Approximate values: calculated results with some random noise added.

If you need the E(0/2−) - E_VBM for Sc_Hf–Lu_Hf in baddeleyite-type HfO2, approximate HSE06 gives about 0.9 eV.
Approximate r2SCAN puts the E(1+/0) - E_VBM for La on Zr's site next to Mg on Zr's site in monoclinic ZrO2 (P21/c) (remark: the host may rearrange around La_Zr–Mg_Zr(+1); a lower state of La_Zr–Mg_Zr(+1) may be missing; the host may rearrange around La_Zr–Mg_Zr(0)) at about 0.02 eV.
The approximate r2SCAN prediction for the E(1+/0) - E_VBM of Zr_Al–Hf_Al in α-Al2O3 is 5.08 eV.
Modelling B_Ga–Al_Ga in wurtzite GaN with approximate r2SCAN, one finds that the E(1+/0) - E_VBM is about -0.4 eV.
The approximate r2SCAN result for the E(3+/1+) - E_VBM of C_i–Al_Si in 4H-SiC (P6_3mc) is -0.3 eV.
The approximate PBE0 value of the E(4+/2+) - E_VBM for C_Si–C_O in α-quartz SiO2 (remark: C_O–C_Si(+4) may not be converged; the host may rearrange around C_O–C_Si(+4)) is about 0.72 eV.
Result for H_i–F_O in rutile GeO2 (P4_2/mnm) (remark: at or just beyond a band edge in HSE06), approximate HSE06 level, E(2+/0) - E_VBM: about 3.93 eV.
The approximate PBE0 prediction for the E(5−/7−) - E_VBM of La on Zr's site next to W on Hf's site in HfZrO4 (Pc, an ordered alloy) (remark: some electrons of La_Zr–W_Hf(-5) may be the host's own; La_Zr–W_Hf(-5) may not be converged; La_Zr–W_Hf(-7) may not be converged; some electrons of La_Zr–W_Hf(-7) may be the host's own; the host may rearrange around La_Zr–W_Hf(-7)) is about 6.29 eV.
Modelling Mg_B–Al_B in h-BN (remark: Al_B–Mg_B(+1) has rearranged away from the named sites; Al_B–Mg_B(0) has rearranged away from the named sites) with approximate PBE0, one finds that the E(1+/0) - E_VBM is 1.5 eV.
Approximate r2SCAN E(1+/3−) - E_VBM for Nb on Ti's site next to a vacancy of Ti in tetragonal SrTiO3 (I4/mcm) (remark: sensitive to the host's soft mode; the perfect host can distort, which the reference lacks; the host may rearrange around Nb_Ti–v_Ti(+1); Nb_Ti–v_Ti can rearrange into a lower defect): 0.64 eV.
This section concerns B on Si's site next to Ge on Si's site in beta-Si3N4 (P63/m), whose E(0/1−) - E_VBM in approximate HSE06 is 0.68 eV.
The approximate PBE0 functional places the E(1−/2−) - E_VBM for Zn_Ga–N_O in beta-Ga2O3 (C2/m) at 3.8 eV.
For the E(0/1−) - E_VBM of Ti_Hf–Al_Hf in baddeleyite-type HfO2, approximate PBE0 yields 0.9 eV.
